Rough figures, taken from calculations and perturbed at random

[approximate HSE06] 4H-silicon carbide, O interstitial defect next to Ge replacing Si (Oᵢ–Ge_Si) (remark: at or just beyond a band edge in HSE06): transition level ε(+2/+1) measured from the VBM = -0.09 eV
[approximate HSE06] monoclinic hafnium oxide (P2₁/c), Cu interstitial defect next to S replacing O (Cuᵢ–S_O) (remark: the host may rearrange around S_O–Cu_i(+8); S_O–Cu_i(+8) may not be converged; S_O–Cu_i(+7) may not be converged; the host may rearrange around S_O–Cu_i(+7); a level of S_O–Cu_i may be missing): transition level ε(+8/+7) measured from the VBM = 0.49 eV